Surrogate-model predictions

ML-r²SCAN run on amorphous (Bi2O3)0.77(GeO2)0.124(SiO2)0.106 (remark: a learned potential made the glass) finished: static k value = 24.2